Compound	Space group	Functional	Imaginary part of the dielectric constant due to interband transitions at 1.5 eV
barium nickel silver arsenide Ba<sub>2</sub>NiAgAs	P4/mmm, no. 123	ML-r2SCAN	12.0